Neither calculated nor measured, every value below is a machine-learned model's estimate of what the named method would find. Some random noise has been added.

System: Ta_Si-Cl_i in hafnon (hafnium silicate); functional: ML-HSE06; binding energy of the complex (isolated defects minus complex) for neutral pair from neutral constituents: about 6.0 eV.
Property: pair binding strength (energy by which the neutral pair lies below its separate neutral constituents); system: the nearest-neighbour configuration of Ba at a site normally held by Mo and the H_S substitutional defect in 1L-MoS<sub>2</sub>; ML-HSE06 value: about 2.2 eV.
For the Eb (energy released on pairing) for neutral defects of Bi on O's site next to interstitial Ru in ceria (CeO2) (Fm-3m), ML-HSE06 yields about 1.8 eV.
For a system consisting of substitutional S on the O site neighboring substitutional Br on the O site (SO–BrO) in rutile titanium dioxide, the ML-HSE06 association energy for neutral pair from neutral constituents (positive means attraction) is about 0.17 eV.
For reference, the ML-HSE06 binding energy (positive if they attract) (between neutral defects) for a Sb–vacancy defect pair (Sb_O–V_La) in hexagonal La2O3 (P-3m1) is about 4.3 eV.
We report the ML-HSE06 pairing energy (neutral pair from neutral constituents, > 0 is attractive) for the copper-molybdenum pair (Cu_Ga–Mo_i) in zinc-blende gallium antimonide (#216) as about 1.7 eV.
As for N on S's site next to Se on S's site in 2H-WS2 (P63/mmc), the pairing energy for neutral defects (energy released on pairing) with ML-HSE06 comes out at about 0.4 eV.
If you need the pair binding energy for neutral defects (energy released on pairing) for an interstitial Cl atom adjacent to an interstitial Cl atom in cubic scandia (Ia3̄, No. 206), ML-HSE06 gives 0.1 eV.
Applied to the nearest-neighbour pair of the W_Mo substitutional defect and an extra O atom on the monolayer in 1L-MoSe<sub>2</sub>, ML-HSE06 gives the pairing energy (isolated neutral defects minus neutral pair, positive if bound) as about 1.4 eV.
